ML-r2SCAN predicts that orthorhombic AuPdY$_2$Zn$_4$ in Amm2, #38 has an interband contribution to ε$_2$ at 1 eV of 32.
ML-r²SCAN+rVV10 shifted to the HSE06 gap gives Cs2CoMoS4 in C2 an absorption coefficient at 589 nm from direct transitions of 9 per μm.
ML-r²SCAN+rVV10 with HSE06 band edges gives the CdS (110) (F$\bar{4}$3m)/MgI$_2$ (0001) (P$\bar{3}$m1) heterojunction an E$_c$(CdS) - E$_c$(MgI$_2$) of -1.7 eV.
ML-r2SCAN predicts that orthorhombic AuLa$_3$Rh$_3$Y in Pmm2, #25 has a CIELAB lightness of 77.
ML-r2SCAN gives Dy2ZrAl15Fe12Rh6 in Pbcm an optical reflectivity R at 450 nm of 48 %.
ML-r²SCAN+U gives a triclinic Ba$_3$Mo$_2$O$_{39}$P$_{10}$Zn$_6$($\bar{1}$13) slab in P$\bar{1}$, #2 an occupied surface-state energy relative to the VBM of 0.36 eV.
ML-r²SCAN+rVV10 predicts that orthorhombic BeHg$_3$Te$_4$ in Pmn2$_1$, #31 (absolute temperature 300 K) has a volumetric heat capacity at constant volume of 1.3 MJ/(m³ K).
ML-r²SCAN+rVV10 predicts that monoclinic B$_3$CuI$_2$LiN$_3$ in P2, #3 has a Poisson's ratio of 0.27.
ML-r2SCAN predicts that trigonal Fe$_2$GeInPd$_3$V$_2$ in P$\bar{3}$c1, #165 has an optical reflectivity R at 450 nm of 54 %.
ML-HSE06 predicts that an orthorhombic Ba$_4$NbO$_8$Sc(010) slab in Cmmm, #65 (from the bulk band edges) has a CBM depth below vacuum of 0.0 eV.
ML-r2SCAN gives triclinic Al$_{12}$Ir$_2$MgZn$_4$Zr$_8$ in P1, #1 an interband contribution to ε$_2$ at 1.25 eV of 32.
ML-r2SCAN predicts that trigonal C$_4$N$_2$O$_3$Y$_9$ in P$\bar{3}$m1, #164 has an optical reflectivity R at 650 nm of 28 %.
ML-r²SCAN+U gives K4Cu3O2(BO3) in P-4, No. 81 a hole effective mass in the ab plane of 14 m_0.
ML-r²SCAN+U shifted to the HSE06 gap gives orthorhombic AlBrO$_2$Ra in Cmcm, #63 a threshold energy for direct absorption of 10 per micrometer of 6.7 eV.
ML-r²SCAN+rVV10 shifted to the HSE06 gap gives triclinic CaMo$_2$O$_{11}$Se$_2$ in P$\bar{1}$, #2 a refractive index n (λ = 589 nm) of 2.2.
ML-r2SCAN gives YZn2 in P6/mmm an elastic modulus of 108 GPa.